Machine-learning estimates, not calculations

Compound	Space group	Case	Functional	Result
monoclinic HfO2	-	complex of a single F interstitial and an interstitial Li atom at nearest-neighbour separation	ML-HSE06	binding energy with pair and constituents neutral 4.83 eV
wurtzite GaN	P63mc	first-neighbour pair formed by an empty Ga lattice site and a single In atom replacing Ga	estimated HSE06	pair binding energy for a Fermi level at the conduction band's bottom 0.09 eV
silicon	-	Zn substituting for Si next to a Fe_i interstitial	estimated HSE06	binding energy (attraction positive) for Zn_Si(-1) + Fe_i(+1) → Zn_Si–Fe_i(0) 1.3 eV
4H-SiC	-	complex of As replacing a C atom and interstitial H	surrogate HSE06	E_B (neutral) 2.71 eV
α-Al2O3	-	Ca on the Al site paired with Li substituting for Al	ML-HSE06	binding energy for E_F pinned at the conduction band's bottom -0.82 eV